# Output of a DFT surrogate for known or invented materials (not simulated directly)

Formula & Symmetry & Case & Theory & Remark & Result \\
\hline
Ga₃Ba–a-Al₂O₃ interface & - & - & ML-DFT (r2SCAN) & a learned potential made the glass & unrelaxed work of adhesion 1.33 J/m² \\
In2GaAlSe6 & C2/c & - & ML-r2SCAN+rVV10 & without LO-TO splitting & highest phonon wavenumber at q = 0 (without LO–TO splitting) 383 cm-1 \\
Ba₂BeN₂ & C2/m, #12 & - & ML-DFT (r2SCAN) & without LO-TO splitting & highest phonon wavenumber at q = 0 (without LO–TO splitting) 1153 cm-1 \\
C₇H₆N₄Zn & C2/c, #15 & - & ML-r2SCAN+rVV10 & without LO-TO splitting & highest phonon wavenumber at q = 0 (without LO–TO splitting) 3268 cm-1 \\
Al₂PdTi₃ & Cmmm, #65 & - & ML-DFT (r2SCAN) & - & bare plasma frequency ω_pl 3.14 eV \\
Sn(101) [I4₁/amd] deposited on GaSe(0001) [R3m] & - & - & ML-r2SCAN+rVV10 with HSE06 band edges & this method failed a lab check & n-SBH 0.55 eV \\
InGaAs (In fraction 0.875)/Al₀.₁₈₇₅Ga₀.₈₁₂₅As₀.₈₁₂₅P₀.₁₈₇₅ heterojunction grown on GaAs(110) & - & - & ML-HSE06 with spin–orbit coupling & this method failed a lab check & ΔE_c (Al₀.₁₈₇₅Ga₀.₈₁₂₅As₀.₈₁₂₅P₀.₁₈₇₅ relative to In₀.₈₇₅Ga₀.₁₂₅As) 0.71 eV \\
As₃In₅Se₃ & Pmm2, #25 & - & ML-DFT (r2SCAN) & - & predicted electronic band gap 0.46 eV \\
AsP₃Zr₅ & Cm, #8 & (010) facet & ML-DFT (r2SCAN) & - & electron work function 3.76 eV \\
CrKS₈Se₂ & Pmc2₁, #26 & - & ML-DFT (r2SCAN) & - & electron band mass 3.8 m0 \\
amorphous Si-doped HfO₂ (14 cation % Si) & - & - & ML-DFT (r2SCAN) & a learned potential made the glass & static dielectric constant 16.4 \\
As₂FInS₄ & C2/m, #12 & (312̄) facet, from the bulk band edges & ML-r2SCAN+rVV10 & - & valence band maximum below the vacuum level 5.96 eV \\